Task: estimate the ML-r2SCAN+rVV10 with HSE06 band edges result for Pt₃Sn(111) in contact with yttrium phosphate (100) (zircon type).
Answer: barrier height Φ_Bn 4.2 eV

Task: estimate the ML-r2SCAN result for the (101̄0) facet of YAlAg [No. 189].
Answer: work function φ 3.3 eV

Q: What does ML-r2SCAN give for the (011) facet of Ca₂Mg₂Hg₄Se₇O₄ [No. 1] (from the bulk band edges)?
A: The VBM depth below vacuum is 5.5 eV.

Q: What does ML-r2SCAN give for a-Si₃₈Te₃₁Hf₁₆Se₁₅ (remark: a learned potential made the glass)?
A: The static relative permittivity is 13.